These calculated values have been blurred a little, so none is exact

Q: What does approximate HSE06 give for the F-N pair (FO–NO) in hafnon (HfSiO4)?
A: The complex binding energy (positive means attraction) for (F(O)-N(O))⁰ from F(O)⁺ + N(O)⁻ is 0.88 eV.

Q: What does approximate HSE06 give for B on C's site next to Si on C's site in C [Fd-3m]?
A: The complex binding energy (positive means attraction) for (B(C)-Si(C))⁰ from B(C)⁻ + Si(C)⁰ + h⁺ is 0.17 eV.

Task: estimate the approximate HSE06 result for F on O's site next to Hf on Al's site in rhombohedral LaAlO3 [R-3c].
Answer: complex binding energy (positive means attraction) for Fermi energy at the valence band edge -0.69 eV

Q: What does approximate HSE06 give for the S-F pair (S(C)–F(i)) in 4H-SiC?
A: The complex binding energy (positive means attraction) for Fermi energy at mid-gap is 1.31 eV.

Q: What does approximate HSE06 give for the Al-Ga pair (AlMg–GaMg) in rock-salt MgO?
A: The complex binding energy (positive means attraction) for (Al(Mg)-Ga(Mg))⁰ from Al(Mg)⁺ + Ga(Mg)⁻ is 0.25 eV.

Q: What does approximate HSE06 give for the Be-Zn pair (BeGa–ZnGa) in GaSb-I?
A: The complex binding energy (positive means attraction) for Fermi energy at the conduction band edge is -0.51 eV.

Task: estimate the approximate HSE06 result for the Ag-H pair (Ag(Si)–H(i)) in Si-I.
Answer: complex binding energy (positive means attraction) for Fermi energy at the valence band edge 0.81 eV

Task: estimate the approximate HSE06 result for the Sr-W pair (SrHf–WHf) in ZrHfO4 [#7] (ordered alloy).
Answer: complex binding energy (positive means attraction) for (Sr(Hf)-W(Hf))³⁻ from Sr(Hf)²⁻ + W(Hf)⁻ -0.31 eV

Task: estimate the approximate HSE06 result for the Ge-Hf pair (GeAl–HfAl) in wurtzite AlN.
Answer: complex binding energy (positive means attraction) for (Ge(Al)-Hf(Al))⁰ from Ge(Al)⁻ + Hf(Al)⁺ 0.91 eV

Q: What does approximate HSE06 give for the Si-vacancy pair (SiGa–VZn) in ZnGaInO4 [#10] (ordered alloy)?
A: The complex binding energy (positive means attraction) for Fermi energy at mid-gap is 1.03 eV.

Task: estimate the approximate HSE06 result for the F-H pair (F(O)–H(i)) in α-SnO [#129].
Answer: complex binding energy (positive means attraction) for Fermi energy at the valence band edge 0.12 eV

Q: What does approximate HSE06 give for the S-vacancy pair (SO–VSi) in α-quartz SiO2 [#154] (remark: the host may rearrange around v_Si(-2))?
A: The complex binding energy (positive means attraction) for (S(O)-V(Si))²⁻ from S(O)⁰ + V(Si)²⁻ is 4.41 eV.

Q: What does approximate HSE06 give for the Mg-Ta pair (MgHf–TaHf) in ferroelectric orthorhombic HfO2 (remark: the host may rearrange around Mg_Hf–Ta_Hf(+1); the host may rearrange around Mg_Hf(0))?
A: The complex binding energy (positive means attraction) for (Mg(Hf)-Ta(Hf))⁺ from Mg(Hf)⁰ + Ta(Hf)⁺ is 0.59 eV.

Task: estimate the approximate HSE06 result for F on O's site next to Hf on Al's site in alpha-Al2O3 [R-3c].
Answer: complex binding energy (positive means attraction) for Fermi energy at the valence band edge -0.69 eV

Task: estimate the approximate HSE06 result for Na on Ca's site next to Na on Ca's site in CaF2 [Fm-3m].
Answer: complex binding energy (positive means attraction) for (Na(Ca)-Na(Ca))²⁻ from Na(Ca)⁻ + Na(Ca)⁻ -0.17 eV

Task: estimate the approximate HSE06 result for the Sb-Sb pair (SbGe–SbGe) in argutite (GeO2).
Answer: complex binding energy (positive means attraction) for neutral defects -0.44 eV

Q: What does approximate HSE06 give for the O-vacancy pair (ON–VN) in β-Si3N4 (remark: the host may rearrange around O_N–v_N(-3); the host may rearrange around O_N(-1))?
A: The complex binding energy (positive means attraction) for (O(N)-V(N))³⁻ from O(N)⁻ + V(N)²⁻ is 0.97 eV.

Q: What does approximate HSE06 give for the Sn-Zn pair (SnGa–ZnGa) in cubic GaAs?
A: The complex binding energy (positive means attraction) for neutral defects is 2.03 eV.

Q: What does approximate HSE06 give for the N-vacancy pair (NO–VO) in wurtzite ZnO [#186]?
A: The complex binding energy (positive means attraction) for Fermi energy at mid-gap is 1.07 eV.

Q: What does approximate HSE06 give for Nb on W's site next to P on Se's site in 2H-WSe2 [P63/mmc]?
A: The complex binding energy (positive means attraction) for (Nb(W)-P(Se))⁻ from Nb(W)⁻ + P(Se)⁰ is -0.11 eV.

Task: estimate the approximate HSE06 result for the Al-vacancy pair (AlGa–VGa) in beta-Ga2O3 [#12] (remark: Al_Ga–v_Ga can rearrange into a lower defect; v_Ga can rearrange into a lower defect).
Answer: complex binding energy (positive means attraction) for (Al(Ga)-V(Ga))³⁻ from Al(Ga)⁰ + V(Ga)³⁻ -0.15 eV

Q: What does approximate HSE06 give for Be on B's site next to N on B's site in h-BN [P63/mmc]?
A: The complex binding energy (positive means attraction) for neutral defects is 2.45 eV.

Task: estimate the approximate HSE06 result for the Al-vacancy pair (AlSc–VSc) in cubic Sc2O3 (remark: the host may rearrange around Al_Sc–v_Sc(+2); the host may rearrange around v_Sc(+2); a lower state of v_Sc(+2) may be missing).
Answer: complex binding energy (positive means attraction) for (Al(Sc)-V(Sc))²⁺ from Al(Sc)⁰ + V(Sc)²⁺ 0.74 eV

Task: estimate the approximate HSE06 result for N on P's site next to S on P's site in zinc-blende InP [F-43m].
Answer: complex binding energy (positive means attraction) for Fermi energy at mid-gap 0.06 eV

Task: estimate the approximate HSE06 result for the As-H pair (As(B)–H(i)) in zinc-blende BAs.
Answer: complex binding energy (positive means attraction) for Fermi energy at the conduction band edge 0.97 eV

Q: What does approximate HSE06 give for the Si-vacancy pair (SiZr–VZr) in monoclinic ZrO2 (remark: the host may rearrange around Si_Zr–v_Zr(0); the host may rearrange around v_Zr(0); v_Zr can rearrange into a lower defect)?
A: The complex binding energy (positive means attraction) for (Si(Zr)-V(Zr))⁰ from Si(Zr)⁰ + V(Zr)⁰ is 0.83 eV.

Q: What does approximate HSE06 give for the Y-H pair (Y(Ti)–H(i)) in anatase (TiO2)?
A: The complex binding energy (positive means attraction) for neutral defects is 3.38 eV.

Q: What does approximate HSE06 give for the Si-vacancy pair (SiY–VY) in C-type Y2O3 (remark: the host may rearrange around Si_Y–v_Y(0))?
A: The complex binding energy (positive means attraction) for neutral defects is 4.52 eV.

Task: estimate the approximate HSE06 result for the As-Ca pair (AsN–CaGa) in α-GaN (remark: As_N–Ca_Ga can rearrange into a lower defect).
Answer: complex binding energy (positive means attraction) for (As(N)-Ca(Ga))²⁺ from As(N)⁺ + Ca(Ga)⁺ 1.26 eV

Q: What does approximate HSE06 give for the N-Ti pair (NS–TiMo) in molybdenite (MoS2) [#194]?
A: The complex binding energy (positive means attraction) for (N(S)-Ti(Mo))⁻ from N(S)⁰ + Ti(Mo)⁻ is 0.33 eV.

Task: estimate the approximate HSE06 result for an oxygen divacancy (VO–VO) in Si2N2O [#36].
Answer: complex binding energy (positive means attraction) for (V(O)-V(O))⁻ from V(O)⁻ + V(O)⁰ 0.92 eV

Q: What does approximate HSE06 give for the As-C pair (AsGe–CGe) in diamond-cubic Ge?
A: The complex binding energy (positive means attraction) for Fermi energy at the conduction band edge is 0.19 eV.